Machine-learning estimates, not calculations

## ZrO<sub>2</sub>(100) [P4<sub>2</sub>/nmc] with a Na<sub>2</sub>Te(111) [Fm-3m] overlayer
ML-estimated r2SCAN+rVV10 results
work of separation: 0.61 J/m²

## ScPdSb(100) [F-43m] with a Ti<sub>4</sub>O<sub>5</sub>(100) [I4/m] overlayer
ML-estimated r2SCAN+rVV10 results
remark: this method failed a lab check: work of separation
work of separation: 1.83 J/m²

## In<sub>2</sub>Se<sub>3</sub>(10-10) [P6<sub>1</sub>] with a HfGe<sub>2</sub>(010) [Cmcm] overlayer
ML-estimated r2SCAN+rVV10 results
remark: this method failed a lab check: work of separation
work of separation: 1.34 J/m²

## CuS<sub>2</sub>(100) [Pa-3] with a Pd<sub>3</sub>Sn(110) [Pm-3m] overlayer
ML-estimated r2SCAN+rVV10 results
work of separation: 1.74 J/m²

## GaN(10−10)/Cr(110) interface
ML-estimated r2SCAN+rVV10 results
remark: this method failed its lab check
work of separation: 2.98 J/m²

## PtTe(0001) [R-3m] with a TaN(10-11) [P-62m] overlayer
ML-estimated r2SCAN+rVV10 results
work of separation: 1.12 J/m²

## ZrS(001) [P4/nmm] with a ScNi<sub>2</sub>(100) [Fd-3m] overlayer
ML-estimated r2SCAN+rVV10 results
work of separation: 1.87 J/m²

## Fm-3m Pt(110) on C2/m MgV2O6(001)
ML-estimated r2SCAN+rVV10 results
remark: this method failed a lab check: work of separation
work of separation: 1.18 J/m²

## GaPO<sub>4</sub>(01−12)/Ca(111) interface
ML-estimated r2SCAN+rVV10 results
remark: this method failed a lab check: a work of adhesion's change between two substrates
work of separation: 2.49 J/m²

## P63/mmc Zr2InN(0001) on Fm-3m LiBr(110)
ML-estimated r2SCAN+rVV10 results
remark: this method failed a lab check: work of separation
work of separation: 0.76 J/m²

## N-terminated Ta<sub>2</sub>N(11−21)/Pd(001) interface
ML-estimated r2SCAN+rVV10 results
remark: this method has passed no lab check, and failed one on pairs that react
work of separation: 3.05 J/m²

## LiCl(100) [Fm-3m] with a Ti<sub>2</sub>AlC(0001) [P6<sub>3</sub>/mmc] overlayer
ML-estimated r2SCAN+rVV10 results
remark: this method failed a lab check: work of separation
work of separation: 0.76 J/m²

## B<sub>6</sub>As(0001) [R-3m] with a Ti<sub>3</sub>AlC<sub>2</sub>(0001) [P6<sub>3</sub>/mmc] overlayer
ML-estimated r2SCAN+rVV10 results
remark: this method failed a lab check: work of separation
work of separation: 5.45 J/m²

## CeO<sub>2</sub>(110) [Fm-3m] with a ZnSiAs<sub>2</sub>(110) [I-42d] overlayer
ML-estimated r2SCAN+rVV10 results
work of separation: 1.65 J/m²

## InGaAs<sub>2</sub>(112) [P-4m2] [zincblende (110)] with a Co<sub>2</sub>MnAl(100) [Fm-3m] overlayer
ML-estimated r2SCAN+rVV10 results
remark: this method failed a lab check: work of separation
work of separation: 2.24 J/m²

## TaTe<sub>4</sub>(110) [P4/mcc] with an In(001) [I4/mmm] overlayer
ML-estimated r2SCAN+rVV10 results
work of separation: 0.59 J/m²

## rubidium hexachloroplatinate (100) (Fm3̄m) on top of hafnium oxide (100) (Pca2₁)
ML-estimated r2SCAN+rVV10 results
work of separation: 0.31 J/m²

## ThCu<sub>2</sub>P<sub>2</sub>(0001) [P-3m1] with a Ta<sub>5</sub>Ge<sub>3</sub>(110) [I4/mcm] overlayer
ML-estimated r2SCAN+rVV10 results
remark: this method failed a lab check: work of separation
work of separation: 2.63 J/m²

## ZrRu(100) [Pm-3m] with a NiSb<sub>2</sub>(010) [Pnnm] overlayer
ML-estimated r2SCAN+rVV10 results
work of separation: 2.98 J/m²

## F-43m CdS(110) on Pnma SrZrO3(001)
ML-estimated r2SCAN+rVV10 results
work of separation: 1.07 J/m²

## Pm-3m Ti3AlN(100) on C2/m SrBi2O4(100)
ML-estimated r2SCAN+rVV10 results
remark: this method failed a lab check: work of separation
work of separation: 0.75 J/m²

## Pm-3m LaPb3(111) on Fm-3m AgBr(111)
ML-estimated r2SCAN+rVV10 results
remark: this method failed a lab check: work of separation
work of separation: 0.9 J/m²

## SrSb<sub>2</sub>O<sub>6</sub>(11-20) [P-31m] with a Nb<sub>2</sub>Se(100) [C2/m] overlayer
ML-estimated r2SCAN+rVV10 results
remark: this method failed a lab check: work of separation
work of separation: 2.43 J/m²

## SrS<sub>2</sub>(112) [I4/mcm] with a NbPd<sub>3</sub>(101) [I4/mmm] overlayer
ML-estimated r2SCAN+rVV10 results
remark: this method failed a lab check: work of separation
work of separation: 2.74 J/m²